Properties predicted by machine learning for real and hypothetical materials:

ML-r2SCAN meta-GGA run on intermetallic V5Mn (P4/mmm) finished: minimum Drude plasma frequency over polarization directions = 4.06 eV
ML-r2SCAN meta-GGA run on Sc3Mg (Immm) finished: resistivity–mean free path product along the worst axis = 28.2 ×10⁻¹⁶ Ω m²
ML-r2SCAN meta-GGA run on Ca2Zn4GaGe3 (P-4m2) finished: Poisson ratio = 0.291
ML-r2SCAN+SOC run on MgZn2Be2Te5 (magnesium zinc beryllium telluride) (Pna21) finished: r2SCAN-calculated gap including spin-orbit effects = 2.28 eV